Surrogate-model predictions

* ordered Hf₀.₅Zr₀.₅O₂ [#7], Mn–O complex (Mn_Hf–Oᵢ), an ordered alloy: ML-predicted HSE complex binding energy (energy released on pairing) for (Mn_Hf-Oᵢ) (q = +3) formed from Mn_Hf (q = +1) + Oᵢ (q = +2) 0.23 eV
* TiSi₂ (titanium disilicide) [#70], V_Si-mediated N_Si diffusion, C54: ML-r²SCAN migration barrier 1 eV